Estimated by a model fitted to DFT

estimated DFT-HSE06 gives a F(C)-Al(Si) pair in 4H-CSi (P6_3mc) (remark: shallow levels aren't counted) a (2+/0) thermodynamic transition level above the valence band edge of 1.56 eV.
ML-DFT-HSE06 gives a Se(O)-As(Hf) pair in monoclinic HfO2 (P2_1/c) (remark: shallow levels aren't counted) a (5+/3+) thermodynamic transition level above the valence band edge of 0.99 eV.